Machine-learning estimates, not calculations

Pt3Sn (111) coating on GaN (10−10); ML-r2SCAN+rVV10 (remark: this method failed its lab check); work of separation 1.96 J/m2
P42/mnm MoO2(101) on P21/m ZrS3(001); ML-r2SCAN+rVV10 (remark: this method failed a lab check: work of separation); work of separation 0.7 J/m2
Pm-3m NdHg(100) on P-3m1 HfS2(0001); ML-r2SCAN+rVV10 (remark: this method failed a lab check: work of separation); work of separation 2.07 J/m2
I23 Bi12SiO20(110) on P21/m HfS3(001); ML-r2SCAN+rVV10; work of separation 0.29 J/m2
YSi2 (11-20) (P6/mmm)/PbF2 (111) (Fm-3m) stack; ML-r2SCAN+rVV10 (remark: this method failed a lab check: work of separation); work of separation 1 J/m2
Fm-3m Al(100) on Pnma Ru2Si(001); ML-r2SCAN+rVV10; work of separation 3.59 J/m2
Ta3B2 (111) (P4/mbm)/InP (110) (F-43m) stack; ML-r2SCAN+rVV10 (remark: this method failed a lab check: work of separation); work of separation 2.78 J/m2
Fm-3m Cu(110) on Fd-3m Ti2C(100); ML-r2SCAN+rVV10; work of separation 3.23 J/m2
RuAl (100) (Pm-3m)/CuInTe2 (001) (I-42d) stack; ML-r2SCAN+rVV10 (remark: this method failed a lab check: work of separation); work of separation 2.89 J/m2
VNi3 (001) (I4/mmm)/V3Ge (100) (Pm-3n) stack; ML-r2SCAN+rVV10; work of separation 5.04 J/m2
Ta (100) (Im-3m)/InTe (100) (Fm-3m) stack; ML-r2SCAN+rVV10; work of separation 2.27 J/m2
Pnnm Pd2B(101) on P-6m2 MoC(11-20); ML-r2SCAN+rVV10; work of separation 4.15 J/m2
P4/mmm FeNi(101) on P63/mmc GaS(0001); ML-r2SCAN+rVV10 (remark: this method failed a lab check: work of separation); work of separation 0.72 J/m2
CoAl (111) (Pm-3m)/Pb (111) (Fm-3m) stack; ML-r2SCAN+rVV10; work of separation 2.69 J/m2
Tl (0001) (P63/mmc)/TlBr (100) (Pm-3m) stack; ML-r2SCAN+rVV10 (remark: this method failed a lab check: work of separation); work of separation 0.34 J/m2
Si (100) (Fd-3m)/MgSc2S4 (100) (Fd-3m) stack; ML-r2SCAN+rVV10; work of separation 1.37 J/m2
I41/amd WB(112) on R-3m AgScO2(01-12); ML-r2SCAN+rVV10 (remark: this method failed a lab check: work of separation); work of separation 1.63 J/m2
Pt (111) (Fm-3m)/Rh2P (110) (Fm-3m) stack; ML-r2SCAN+rVV10; work of separation 3.4 J/m2
Pd3B (010) (Pnma)/HfMo2 (111) (Fd-3m) stack; ML-r2SCAN+rVV10; work of separation 5.08 J/m2
Pd (111) coating on CdF2 (111); ML-r2SCAN+rVV10 (remark: this method failed a lab check: a work of adhesion's change between two substrates); work of separation 0.89 J/m2
W (100) (Pm-3n)/NbSe3 (001) (P21/m) stack; ML-r2SCAN+rVV10; work of separation 2.79 J/m2
BaS (100) (Fm-3m)/Cu2MgSiS4 (010) (Pmn21) stack; ML-r2SCAN+rVV10; work of separation 0.48 J/m2
P63mc Ru7B3(0001) on P-3m1 NiTe2(0001); ML-r2SCAN+rVV10; work of separation 2.93 J/m2
Bi2Ru2O7 (100) (Fd-3m)/In (110) (I4/mmm) stack; ML-r2SCAN+rVV10; work of separation 1.83 J/m2